- SrIrP (space group I41md): ML-r2SCAN meta-GGA formation energy with spin-orbit coupling -0.97 eV/atom
- Sc3Si4Sn2Bi3S12 (space group P2/m): ML-r2SCAN meta-GGA formation energy with spin-orbit coupling -0.95 eV/atom
- V2Zr3Si4 (space group Pbam): ML-r2SCAN meta-GGA formation energy with spin-orbit coupling -0.79 eV/atom
- Hf2Ru6Ga (space group P-3m1): ML-r2SCAN meta-GGA formation energy with spin-orbit coupling -0.32 eV/atom
- MnSmSbO6 (space group P-31c): ML-r2SCAN+U formation energy with spin-orbit coupling -2.45 eV/atom
- Ba2PdAg3P4 (space group P-4m2): ML-r2SCAN meta-GGA formation energy with spin-orbit coupling -0.57 eV/atom
- LiMgPt6 (space group Fm-3m): ML-r2SCAN meta-GGA formation energy with spin-orbit coupling -0.48 eV/atom
- BeGaAl2GeN5 (space group Cmc21): ML-r2SCAN meta-GGA formation energy with spin-orbit coupling -1.06 eV/atom
- SnWO4 (space group I41/amd): ML-r2SCAN meta-GGA formation energy with spin-orbit coupling -1.91 eV/atom
- ZnCuAg2Te2 (space group P213): ML-r2SCAN+rVV10 formation energy with spin-orbit coupling -0.07 eV/atom
- Ba3Sc2TiO9 (space group P-3m1): ML-r2SCAN meta-GGA formation energy with spin-orbit coupling -3.19 eV/atom
- Y3P2Se (space group I4/mmm): ML-r2SCAN meta-GGA formation energy with spin-orbit coupling -1.98 eV/atom